Formula & Symmetry & Case & Theory & Remark & Result \\
\hline
Ti2Co4Ta2O13 & #1 & - & ML-HSE06 hybrid DFT & - & predicted band-gap energy 3.30 eV \\
interface between In3Cd and amorphous HfO2, with 7 interfacial O atoms per nm² & - & - & ML-r2SCAN meta-GGA & a learned potential made the glass; this method failed a lab check & eWF 4.85 eV \\
TcCo4(041) & #8 & - & ML-r2SCAN meta-GGA & - & surface energy σ 2.60 J m⁻² \\
Lu on GaN(000-1) & - & - & ML-r²SCAN with HSE06 band edges & this method failed a lab check & n-type Schottky barrier height 0.29 eV \\
scandium in rhodium at 600 K & - & - & ML-r2SCAN meta-GGA & - & GB segregation free energy -0.47 eV \\
C20H28N4NiO14 & P-1 & - & ML-PBE0 & - & high-frequency dielectric constant ε∞ 2.66 \\
ScInS3 & I41/amd & (001) surface & ML-r²SCAN+rVV10 & - & ionization energy 6.20 eV \\
hexagonal Tc(0001) covered by CsCl-type VTc(100) & - & - & ML-r²SCAN+rVV10 & this method failed a lab check & work of separation 5.55 J m⁻² \\